Estimated by a model fitted to DFT

crystal; symmetry; case; functional; result
4H-SiC; P63mc; Ga_C-O_C complex; estimated HSE06; binding energy for E_F pinned at mid-gap 1.47 eV
anatase TiO2; -; Fe on Ti's site next to a vacancy of Ti; ML-estimated HSE06; defect-pair binding energy for Fe_Ti(-1) + v_Ti(-4) → Fe_Ti–v_Ti(-5) -0.27 eV